compound; symmetry; system; method; remark; result
Nd3YFe3Rh9C4; Pm-3m; -; ML-r2SCAN+rVV10; -; shear modulus 69 GPa
Ba2La2Zn2B8Pb; Pbam; -; ML-HSEsol; -; estimated band gap 0.00 eV
glassy Fe73B12P15 (at.%); -; -; ML-r2SCAN; a learned potential made the glass; density 7.04 g/cm³
(TiO2)0.837(Ta2O5)0.105(P2O5)0.058 glass; -; -; ML-r2SCAN+rVV10; a learned potential made the glass; density 4.56 g/cm³
(SiO2)0.89(SrO)0.11 glass; -; -; an ML model of a learned potential; -; density 2.45 g/cm³
AlP/GaAs1−xPx (x = 0.875) heterostructure (substrate: GaAs(110)); -; -; ML-HSE06 + SOC; this method failed a lab check; hole barrier from the first layer into the second -0.65 eV
ZnGa2O4(111)/Cu2HgGeS4(001) heterojunction; -; -; ML-r2SCAN+rVV10 with HSE06 band edges; -; valence offset (film less substrate) -1.26 eV
zinc-blende ruthenium carbide; -; (1 0 0) facet; ML-r2SCAN; -; ionization potential 4.98 eV